{"formula": "Gd3PdBi6", "sg": "R-3", "xc": "ML-r2SCAN meta-GGA", "universal anisotropy index A^U": 0.59}
{"formula": "Tl2GaCu15O19", "sg": "Fm-3m, cubic", "xc": "ML-r2SCAN meta-GGA", "universal anisotropy index A^U": 0.203}
{"formula": "La2AgZn", "sg": "Amm2", "xc": "ML-r2SCAN meta-GGA", "universal anisotropy index A^U": 2.32}
{"formula": "KAc4F13", "sg": "I-4, tetragonal", "xc": "ML-r2SCAN meta-GGA", "universal anisotropy index A^U": 0.234}